{"formula": "Al2BaCu2Si2Te9", "sg": "P1", "xc": "ML-r2SCAN and PBEsol+U", "ion-clamped dielectric constant": 9.1}
{"formula": "Ba2CeTm3", "sg": "C2/c", "case": "neutral vacant Ce site, Ce-rich", "xc": "ML-r2SCAN", "ΔEf [eV]": 1.19}
{"formula": "B2BaC2", "sg": "I4/mcm", "case": "H interstitial defect", "xc": "ML-r2SCAN with HSE06 band edges", "remark": "further charges may be stable", "donor level (+/0) above Ev [eV]": 0.76}
{"formula": "F18K2Nb6Sr", "sg": "R-3", "xc": "ML-r2SCAN", "predicted energy band gap [eV]": 1.69}
{"formula": "LaIr2/zinc oxide (0001) contact", "xc": "ML-r2SCAN with HSE06 band edges", "remark": "this method failed a lab check", "Schottky barrier to the conduction band [eV]": -0.30}
{"formula": "AlNO3ReZn", "sg": "P-4m2", "xc": "ML-r2SCAN", "electronic contribution to the dielectric constant from r2SCAN": 5.40}
{"formula": "CoH6KRa", "sg": "F-43m", "xc": "ML-r2SCAN", "effective mass of electrons [mₑ]": 0.94}
{"formula": "Ga4Rh2Sc5(021) surface", "sg": "Pbam", "xc": "ML-r2SCAN", "work function [eV]": 3.61}
{"formula": "Cu2Hf6Ir", "sg": "P-62m", "xc": "ML-r2SCAN", "ΔEf [eV atom⁻¹]": -0.29}
{"formula": "BaHLi2P", "sg": "Cmcm", "xc": "ML-HSE06", "predicted energy band gap [eV]": 1.84}
{"formula": "amorphous Co0.37La0.16W0.11P0.36 alloy", "xc": "ML-r2SCAN", "remark": "a learned potential made the glass", "formation energy E_f [eV atom⁻¹]": -0.60}
{"formula": "a-SiLaBaOxNy (Si:La:Ba = 57:26:17, O:N = 62:38)", "xc": "ML-r2SCAN+rVV10", "remark": "a learned potential made the glass", "gravimetric density [g cm⁻³]": 4.47}
{"formula": "Ta on β-Ga2O3(100)", "xc": "ML-r2SCAN with HSE06 band edges", "remark": "this method failed a lab check", "Schottky barrier to the conduction band [eV]": 0.22}
{"formula": "AlFeOsV(110) surface", "sg": "F-43m", "xc": "ML-LDA", "work function [eV]": 5.07}
{"formula": "nickel oxide (100) [Fm-3m] contacted by hafnium nitride (100) [Fm-3m]", "xc": "ML-r2SCAN+rVV10 with HSE06 band edges", "remark": "this method failed a lab check", "Schottky barrier to the conduction band [eV]": 2.03}
{"formula": "AlCuLi30S32", "sg": "P4/mmm", "xc": "ML-r2SCAN", "static εr": 13.5}
{"formula": "KNi3O11P3", "sg": "P21/c", "xc": "ML-r2SCAN+U", "hole mass [mₑ]": 13.1}
{"formula": "Cl3In2N", "sg": "C2/m", "xc": "ML-r2SCAN", "static εr": 8.6}
{"formula": "N48OsW23", "sg": "C222", "xc": "ML-r2SCAN", "predicted energy band gap [eV]": 0.13}
{"formula": "O8ScSe2V", "sg": "P21/c", "case": "H interstitial defect", "xc": "ML-DD-RSH-CAM", "remark": "further charges may be stable", "donor level (+/0) above Ev [eV]": 1.71}
{"formula": "germanium dioxide (GeO2)", "sg": "P42/mnm", "case": "Sb incorporated on the O sublattice", "xc": "ML-r2SCAN with HSE06 band edges", "remark": "further charges may be stable", "donor level (+/0) above Ev [eV]": 2.57}
{"formula": "Rh3Sn2Bi", "sg": "P6mm", "xc": "ML-r2SCAN", "bulk elastic modulus [GPa]": 136}
{"formula": "ZnS1−xSex (x = 0.75)/CdS1−xSex (x = 0.3125) heterostructure grown on ZnSe(001)", "xc": "ML-HSE06 + spin-orbit coupling", "remark": "this method failed a lab check", "VBO (ZnS0.25Se0.75 − CdS0.6875Se0.3125) [eV]": 0.14}
{"formula": "a-Sm0.7Dy0.3O1.5/4H-SiC heterojunction", "xc": "ML-r2SCAN with hybrid band edges", "remark": "a learned potential made the glass; this method failed a lab check; 4f levels left out", "CBO (Sm0.7Dy0.3O1.5 − 4H-SiC) [eV]": -0.32}